Al6Si4NiAg2Pd (space group P-3m1) was studied in ML-r2SCAN meta-GGA, where its average linear thermal expansion coefficient at 300 K equals 11.7 ppm/°C.

The (150) surface of Sc4GeSe2 (space group Cmcm) was studied in ML-r2SCAN meta-GGA, where its surface energy per unit area equals 0.93 J m⁻².

Ca2Gd2Fe4PtBr2O12 (space group P-1) was studied in ML-r2SCAN meta-GGA, where its predicted VBM–CBM gap equals 1.16 eV.

A neutral P vacancy in NaPaP2 (space group R-3m) (P-rich) was studied in ML-r²SCAN+rVV10, where its formation energy equals 3.15 eV.

Within ML-r²SCAN+rVV10 with HSE06 band edges, 1L-GaTe/IrTe2 (remark: this method failed a lab check) is found to have a Schottky barrier height for electrons of 1.06 eV.

Substitutional Sn on the Bi site (Sn_{Bi}) in bismuth selenide (Bi2Se3) (space group Pnma) was studied in an ML model of the study of a defect (r²SCAN+rVV10, against HSE06's band edges, with one trapped carrier's self-interaction removed) (remark: further charges may be stable), where its ΔEf of the defect at midgap under optimal growth conditions for its formation equals 0.44 eV.

Within ML-HSE06 hybrid DFT, AgAuSc2O4 (silver gold scandium oxide) (space group P-6m2) is found to have a predicted VBM–CBM gap of 2.81 eV.

Within an ML model of a dielectric-dependent hybrid with spin–orbit coupling, CaTiO3/YLuO3 on SrZrO3(001) (remark: this method failed a lab check) is found to have a VBO (CaTiO3 − YLuO3) of -0.06 eV.